Crystal; Space group; Case; Functional; Remark; Result
BaGe2Br6; C2/m; -; ML-r²SCAN+rVV10; -; shear modulus 8.1 GPa
C1 O6 Zr2; R-3m; temperature: 300; ML-DFT-r2SCAN; -; mean lattice thermal conductivity with one isotope of each element at 300 K by the Boltzmann equation in r2SCAN 4.2 W/(m K)
Ba1 Te2; I4/mcm; Br_Te; ML-DFT-HSE06; further charges may be stable; transition level above valence band (+1/0) 0.11 eV
Al1 Lu4 O12 Sc3; P-1; -; ML-DFT-HSE06; -; estimated band gap 6.25 eV